CaCu2Ni2 [I4/mmm], (103) surface / ML-r²SCAN / work function Φ: 3.7 eV
La2ZnSe4 [Fd-3m, no. 227] / ML-r2SCAN+rVV10 / estimated VBM–CBM gap: 0.5 eV